Note: every value here is a machine-learned estimate of the named method's result; none was calculated or measured. Some random noise has been added.

For the sequential binding energy (energy with which the preformed neutral cluster holds one further neutral interstitial) for Ge (Fd-3m) containing one Au atom in an interstitial position attached to a complex of one vacancy and four Sn on adjoining lattice sites, the ML-predicted HSE06 value is 3.3 eV.
The table lists the ML-predicted r2SCAN bulk-to-interface segregation energy for substitutional Be on the Si site at the Si(001) face beneath a layer of Zr2Ag (relaxed from COD 1509570) (remark: an idealized interface) as -2.29 eV.
For reference, the ML-predicted r2SCAN interface segregation energy (lowest-energy interface site minus semiconductor bulk site) for the Na_i defect at the NiZn/Si(001) interface (remark: an idealized interface) is -1.7 eV.
Question: For the Ni(001)/SrO(001) (rock salt structure) stack with Cl at 1/3 monolayer coverage between the layers (remark: this method failed a lab check: a work of adhesion's change between two substrates), what is the interfacial work of separation in ML-predicted r2SCAN+rVV10? Answer: 0.6 J/m2.
For reference, the ML-predicted r2SCAN segregation energy (energy change on moving the dopant from inside the semiconductor to its most stable interface site) for an interface between ScZn and Si(001) containing Ti at an interstitial site (remark: an idealized interface) is about -2.7 eV.
Density functional theory with ML-predicted r2SCAN+rVV10 puts the relaxed separation work for the Al(001)/C49-type TiSi2(001) interface after the addition of a sheet density of 6.3e14 N atoms per cm² (remark: this method has passed no lab check, and failed one on pairs that react) at about 1.66 J/m2.
Within ML-predicted r2SCAN, the relaxed work of separation (impurity left on the energetically preferred surface) for Ag(001) deposited over C at an areal density of 4.3 nm^-2 on β-gallia-type Ga2O3(100) (remark: not checked against measurements) comes to 0.2 J/m².
When Si (Fd-3m) containing Sn at a site normally held by Si and the N-on-Si substitution as nearest neighbours (remark: all defects neutral) is treated with ML-predicted HSE06, the pairwise binding energy is about 1.2 eV.
The predicted binding energy (neutral pair relative to its separate neutral parts, positive if bound) for Mn occupying one Y site directly beside Cd substituting for Y in bixbyite Y2O3, using ML-predicted HSE06, is 1.38 eV.
With the ML-predicted HSE06 functional, the neutral complex binding energy for the 1NN complex of the Nb interstitial with the As-on-N substitution in Si2N2O (Cmc21) works out to 0.3 eV.
For an extra Fe atom between lattice sites sitting between the Al (fcc) film and the Si(111) surface (remark: an idealized interface), the best-site segregation energy (interface minus semiconductor interior) at the ML-predicted r2SCAN level of theory is -2.2 eV.
This section concerns F at an interstitial site trapped by a vacant site bordered by four Mg in substitutional positions in silicon (remark: all defects neutral), whose stepwise interstitial binding energy in ML-predicted HSE06 is 4.6 eV.
Density functional theory with ML-predicted r2SCAN puts the relaxed separation work for Pt(111) on Ti-ended 211 MAX-type Ti2AlC(0001) with an amount of Cl equivalent to 0.44 ML trapped beneath the film (remark: not checked against measurements) at 0.07 J/m².
Using ML-predicted r2SCAN, we find that the segregation energy (final minus initial energy as the dopant leaves the semiconductor interior for the best interface site) for one Cu atom in an interstitial position in the interfacial region of ZrH/Si(110) (remark: an idealized interface) is -2.07 eV.
The ML-predicted HSE06 neutral complex binding energy for a single Zn interstitial adjacent to a single Pt atom replacing Ge in SiGe, ordered as zinc blende (the real alloy is random) is 1.88 eV.
For an overlayer of TiAl(101) on fluorite-type NiSi2(111) with an amount of S equivalent to 1/3 ML at the buried interface (remark: this method has passed no lab check, and failed one on pairs that react), the ML-predicted r2SCAN+rVV10 relaxed work of separation is 0.79 J/m2.
Evaluating the pair binding energy for the 1NN complex of the S interstitial with a single Hf interstitial in germanium (remark: all defects neutral) with ML-predicted HSE06 gives 1.4 eV.
The ML-predicted HSE06 number for the binding energy (neutral pair relative to its separate neutral parts, positive if bound) of the first-neighbour pair formed by interstitial W and C substituting for Si in SiGe, ordered as zinc blende (the real alloy is random) is 0.73 eV.
